ML-r2SCAN+rVV10 predicts that the (110) surface of KNaLiBr3 [P21/m] has a surface energy of 0.27 J/m2.
ML-r²SCAN predicts that the (001) surface of GdNiPb2 [Cmcm] has a surface energy of 0.70 J/m2.
ML-r2SCAN+rVV10 gives the orthorhombic BeCd$_{2}$Te$_{3}$(010) surface [Pna2$_{1}$, No. 33] a surface energy of 0.37 J/m2.
ML-r2SCAN+rVV10 gives the (20-1) surface of TiCoZrSe3 [C2/m] a surface energy of 0.54 J/m2.
ML-r²SCAN gives the cubic Ag$_{4}$PdLa(111) surface [F$\bar{4}$3m, No. 216] a surface energy of 0.98 J/m2.
ML-r²SCAN predicts that the monoclinic Ga$_{8}$Co$_{9}$Sb$_{2}$(001) surface [C2/m, No. 12] has a surface energy of 0.13 J/m2.
ML-r²SCAN gives the orthorhombic Pd$_{2}$Te$_{3}$(130) surface [Cmcm, No. 63] a surface energy of 0.27 J/m2.
ML-r²SCAN predicts that the (0001) surface of Ca2Ti8N9 [P-3m1] has a surface energy of 1.23 J/m2.